Machine-learning estimates, not calculations

Within estimated r2SCAN+rVV10, cubic BAs (111)B on rhombohedral CrGeTe3 (0001) is found to have an ideal work of separation (W_sep) of 0.42 J/m².
TiAl (101)/HfSiO4 (101) (zircon structure) was studied in estimated r2SCAN+rVV10 (remark: this method failed a lab check: a work of adhesion's change between two substrates), where its separation work equals 1.76 J/m².